Estimates for ideal, clean interfaces

Fd-3m Ge(100) on I-42m Cu2CdSnTe4(001) was studied in surrogate r²SCAN+rVV10, where its W_sep equals 0.98 J m-2.
Within surrogate r²SCAN+rVV10, tetragonal CsAgO(101)/rhombohedral CaPtF6(01-12) is found to have a W_sep of 0.67 J m-2.
Within surrogate r²SCAN+rVV10, CsCl-type TiRe(110)/cubic CaF2(110) (remark: this method failed a lab check: work of separation) is found to have a W_sep of 0.74 J m-2.
Within surrogate r²SCAN+rVV10, tetragonal Ta3B2(110)/body-centered cubic Nb(110) is found to have a W_sep of 5.61 J m-2.